## MoFe₂O₄ (Fd3̄m)
ML-r²SCAN+U, with HSE06's ε∞ results
static relative permittivity: 15

## ZrNi₂Si₂–Si(001) interface
ML-DFT (r2SCAN) results
interfacial energy: 1.3 J/m²